Crystal & Space group & System & Theory & Remark & Ionization potential [eV] \\
\hline
MgTaO3 & Cccm & (021) surface & ML-r2SCAN meta-GGA & - & 3.57 \\
LiIn$_{2}$AlSb$_{2}$Te$_{2}$ (111) surface & Cc, #9 & - & ML-r2SCAN+rVV10 & - & 5.07 \\
KInS$_{2}$ (110) surface & I$\bar{4}$2d, #122 & - & ML-r2SCAN meta-GGA & - & 5.34 \\
Ba2GeSb2 & P21/c & (111) surface & ML-r2SCAN meta-GGA & - & 3.37 \\
SmLuO2(O2) & Cm & (111) surface & ML-r2SCAN meta-GGA & 4f levels left out & 5.36 \\
FeCrO3 & C2/c & (100) surface & ML-r2SCAN+U & - & 5.06 \\
Na$_{2}$AlBO$_{4}$ (101) surface & P2$_{1}$/c, #14 & - & ML-r2SCAN meta-GGA & - & 4.92 \\
NaLiIn2O4 & Imma & (110) surface & ML-r2SCAN meta-GGA & - & 5.42 \\
BaSiWO$_{6}$ (2$\bar{1}$$\bar{1}$2) surface & P312, #149 & - & ML-r2SCAN meta-GGA & - & 6.70 \\
GeIn$_{2}$SiSb$_{4}$ (010) surface & Pmn2$_{1}$, #31 & - & ML-r2SCAN meta-GGA & - & 4.58 \\
Cu$_{2}$O(SeO$_{4}$) & C2/m, #12 & (10$\bar{1}$) facet & ML-r2SCAN+U & - & 7.50 \\
RaTi(AsO$_{4}$)$_{2}$ (131) surface & C2/m, #12 & - & ML-r2SCAN meta-GGA & - & 7.42 \\
Cu$_{2}$SiS$_{2}$Se (100) surface & Cmc2$_{1}$, #36 & - & ML-r2SCAN meta-GGA & - & 5.09 \\
Sr$_{8}$Y$_{2}$O$_{11}$ (0001) surface & P$\bar{3}$m1, #164 & - & ML-r2SCAN meta-GGA & - & 4.71 \\
LiCd$_{2}$AlTe$_{4}$ (010) surface & Pmn2$_{1}$, #31 & - & ML-r2SCAN meta-GGA & - & 5.67 \\
RbBiS$_{2}$ (110) surface & C2/c, #15 & - & ML-r2SCAN+rVV10 & - & 4.15 \\
Zn$_{5}$Te$_{4}$Se (11$\bar{2}$0) surface & P3m1, #156 & - & ML-r2SCAN+rVV10 & - & 5.51 \\
Ba$_{6}$Sc$_{2}$Ga$_{4}$O$_{15}$ (010) surface & Cc, #9 & - & ML-r2SCAN meta-GGA & - & 4.29 \\
AgGaSnSe$_{4}$ (100) surface & I$\bar{4}$, #82 & - & ML-r2SCAN meta-GGA & - & 5.98 \\
Ga$_{2}$SiS$_{5}$ (110) surface & Cmc2$_{1}$, #36 & - & ML-r2SCAN+rVV10 & - & 6.42 \\
NH$_{4}$VBr$_{3}$ (100) surface & C2/c, #15 & - & ML-r2SCAN+U & - & 5.19 \\
BaBe$_{2}$N$_{2}$ (112) surface & I4/mcm, #140 & - & ML-r2SCAN meta-GGA & - & 2.93 \\
CdO & Fm-3m & (100) surface & ML-r2SCAN+rVV10 & - & 5.01 \\
Sr$_{6}$Ca$_{3}$Eu$_{6}$V$_{6}$O$_{38}$ (11$\bar{2}$0) surface & P3m1, #156 & - & ML-r2SCAN meta-GGA & - & 5.32 \\
BaBiSe$_{2}$F (100) surface & P$\bar{1}$, #2 & - & ML-r2SCAN+rVV10 & - & 5.35 \\
Lu$_{2}$GeO$_{5}$ (210) surface & Pnma, #62 & - & ML-r2SCAN+U+rVV10 & - & 6.64 \\
LuAl$_{3}$Te$_{6}$ (0001) surface & P$\bar{3}$1c, #163 & - & ML-r2SCAN+rVV10 & - & 5.72 \\
FrVN$_{2}$ (111) surface & Fd$\bar{3}$m, #227 & - & ML-r2SCAN meta-GGA & - & 2.54 \\
YCrAlO$_{6}$ (13$\bar{1}$) surface & P2$_{1}$/c, #14 & - & ML-r2SCAN meta-GGA & - & 7.17 \\
YKS$_{2}$ (01$\bar{1}$5) surface & R$\bar{3}$m, #166 & - & ML-r2SCAN meta-GGA & - & 4.91 \\
K$_{3}$TlF$_{4}$ (02$\bar{2}$1) surface & R$\bar{3}$m, #166 & - & ML-r2SCAN+rVV10 & - & 4.90 \\
CsVMo$_{2}$O$_{8}$ (10$\bar{1}$1) surface & P$\bar{3}$m1, #164 & - & ML-r2SCAN+rVV10 & - & 5.14 \\